Output of a DFT surrogate for possibly hypothetical materials:

We ran ML-r2SCAN+rVV10 on Cu1 F6 H30 Sb1 Si21 (space group #146) and found that its predicted dE_g/d ln V is 1.27 eV.